Task: estimate the ML-r2SCAN+rVV10 result for Ca₂LaAgAsBr₅ (space group R3̄m).
Answer: heat of formation -1.87 eV/atom

Q: What does ML-r2SCAN+U give for CoCF$_{6}$ (space group P$\bar{3}$1c)?
A: The heat of formation is -2.09 eV/atom.

Task: estimate the ML-GGA-PBEsol result for Pd2InAl (space group Fm-3m).
Answer: heat of formation -0.68 eV/atom

Q: What does ML-r2SCAN+U give for Ga$_{6}$VTlCs$_{2}$ (space group R$\bar{3}$m)?
A: The heat of formation is -0.17 eV/atom.

Task: estimate the ML-r2SCAN meta-GGA result for GaPd$_{5}$Mg$_{2}$ (space group I4/mmm).
Answer: heat of formation -0.64 eV/atom

Q: What does ML-r2SCAN meta-GGA give for Ta$_{4}$N (space group P$\bar{3}$m1)?
A: The heat of formation is -0.58 eV/atom.

Task: estimate the ML-r2SCAN meta-GGA result for WCu$_{3}$O$_{5}$ (space group Immm).
Answer: heat of formation -1.23 eV/atom

Task: estimate the ML-r2SCAN meta-GGA result for zirconium monosulfide (space group P6$_{3}$/mmc).
Answer: heat of formation -1.73 eV/atom

Task: estimate the ML-r2SCAN meta-GGA result for Nb$_{2}$Zr$_{3}$Br$_{3}$F$_{2}$ (space group P4mm).
Answer: heat of formation -1.70 eV/atom

Task: estimate the ML-r2SCAN+rVV10 result for Mg$_{3}$Li$_{13}$ (space group Pbca).
Answer: heat of formation 0.00 eV/atom

Task: estimate the ML-r2SCAN meta-GGA result for Hf3Sb (space group Pm-3m).
Answer: heat of formation -0.27 eV/atom

Task: estimate the ML-r2SCAN meta-GGA result for ZnAlLi$_{6}$BO$_{7}$ (space group C2/m).
Answer: heat of formation -2.34 eV/atom

Task: estimate the ML-r2SCAN+rVV10 result for InSrRb$_{4}$Sb$_{4}$ (space group Pnma).
Answer: heat of formation -0.68 eV/atom

Q: What does ML-r2SCAN+U give for Zn$_{3}$K$_{8}$Cs$_{4}$O$_{9}$ (space group Pm)?
A: The heat of formation is -1.43 eV/atom.

Task: estimate the ML-r2SCAN+rVV10 result for C$_{11}$H$_{10}$Cu$_{2}$Cl$_{2}$Ir$_{2}$S (space group P$\bar{1}$).
Answer: heat of formation -0.09 eV/atom

Task: estimate the ML-r2SCAN meta-GGA result for Ba2V2Ag6Ge4O19 (space group P1).
Answer: heat of formation -1.68 eV/atom

Task: estimate the ML-r2SCAN+rVV10 result for CeSbO$_{5}$ (space group P$\bar{1}$).
Answer: heat of formation -2.29 eV/atom

Q: What does ML-r2SCAN meta-GGA give for Nb$_{3}$Zr$_{2}$C$_{2}$NCl$_{3}$ (space group R3m)?
A: The heat of formation is -1.34 eV/atom.

Task: estimate the ML-r2SCAN meta-GGA result for Cu$_{2}$Ba$_{4}$Si$_{21}$ (space group Ama2).
Answer: heat of formation -0.20 eV/atom

Task: estimate the ML-HSE06 hybrid DFT result for In2WN4 (space group R-3).
Answer: heat of formation -0.06 eV/atom

Q: What does ML-GGA-PBEsol give for Hf2Al (space group I4/mcm)?
A: The heat of formation is -0.26 eV/atom.

Q: What does ML-r2SCAN meta-GGA give for NaGeBO$_{4}$ (space group Pca2$_{1}$)?
A: The heat of formation is -2.18 eV/atom.

Task: estimate the ML-r2SCAN+rVV10 result for P4Se3 (space group R3m).
Answer: heat of formation -0.02 eV/atom

Q: What does ML-r2SCAN+rVV10 give for AuCu3-type Pd$_{3}$Lu?
A: The heat of formation is -0.94 eV/atom.